Surrogate-model predictions

We ran ML-HSE06 on an Ag atom occupying a Hf lattice site adjacent to a Mg atom occupying a Hf lattice site in polar orthorhombic hafnium oxide [No. 29] (remark: shallow levels aren't counted) and found that its trap depth Ec − Et (3-/2-) is 4.44 eV.